Surrogate-model predictions

Crystal & Symmetry & System & Functional & Remark & Result \\
\hline
Ir & - & diffusion of iridium-site sodium via iridium vacancies & ML-estimated DFT (r2SCAN) & - & migration barrier 2.55 eV \\
monoclinic HfO2 & P21/c & C on Hf's site next to Ca on Hf's site & ML-predicted hybrid DFT (HSE06) & shallow levels aren't counted & (2+/+) charge transition level above the VBM 0.48 eV \\
InGaZnO₄ & P2/m & defect pair of aluminum substituting for indium and yttrium substituting for gallium, ordered arrangement of the alloy atoms & ML-hybrid DFT (HSE06) & shallow levels aren't counted & (+/0) charge transition level above the VBM 0.24 eV \\
c-BN & - & defect pair of gallium substituting for nitrogen and silicon substituting for nitrogen & estimated hybrid DFT (HSE06) & - & binding energy for Ga_N• + Si_N× → (Ga_N–Si_N)• (energy cost of separating the pair) 2.27 eV \\
C & Fd-3m & S on C's site next to interstitial Be & surrogate hybrid DFT (HSE06) & - & binding energy for neutral pair from neutral constituents (energy cost of separating the pair) 1.63 eV \\
3C-SiC & F4̄3m & defect pair of tin substituting for carbon and an oxygen interstitial defect & surrogate hybrid DFT (HSE06) & shallow levels aren't counted & (2+/+) charge transition level above the VBM 0.7 eV \\
α-quartz SiO₂ & - & diffusion of oxygen-site carbon via oxygen vacancies, q = +2 & ML-DFT (r2SCAN) & - & migration barrier 3.78 eV \\
α-Al₂O₃ & - & defect pair of boron substituting for aluminum and a carbon interstitial defect & surrogate hybrid DFT (HSE06) & shallow levels aren't counted & (2+/+) charge transition level above the VBM 3.12 eV \\
zircon-type ZrSiO₄ & - & migration of the bromine interstitial, q = -1 & ML-estimated hybrid DFT (HSE06) & - & migration barrier 0.15 eV \\
InP & - & migration of the tungsten interstitial, q = +1 & ML-estimated hybrid DFT (HSE06) & - & migration barrier 1.26 eV \\
rhombohedral perovskite LaAlO₃ & - & defect pair of nitrogen substituting for oxygen and a cobalt interstitial defect & surrogate hybrid DFT (HSE06) & - & binding energy for neutral pair from neutral constituents (energy cost of separating the pair) 3.01 eV \\
tetragonal SrTiO₃ & - & diffusion of oxygen-site phosphorus via oxygen vacancies, q = +1 & surrogate hybrid DFT (HSE06) & - & migration barrier 1.28 eV \\
baddeleyite (ZrO₂) & - & defect pair of niobium substituting for zirconium and sulfur substituting for oxygen & estimated hybrid DFT (HSE06) & shallow levels aren't counted & acceptor ionization energy (0/−) 4.28 eV \\
cubic In₂O₃ & - & defect pair of nitrogen substituting for oxygen and yttrium substituting for indium & surrogate hybrid DFT (HSE06) & - & binding energy for Fermi level at the host's own trapped hole's level (energy cost of separating the pair) -0.27 eV \\
wurtzite GaN & P63mc & Ag on Ga's site next to Mg on Ga's site & estimated hybrid DFT (HSE06) & shallow levels aren't counted & (−/2−) charge transition level above the VBM 1.32 eV \\
diamond-cubic Ge & Fd-3m & Pt on Ge's site next to interstitial F & ML-estimated hybrid DFT (HSE06) & shallow levels aren't counted & (−/2−) charge transition level above the VBM 0.73 eV \\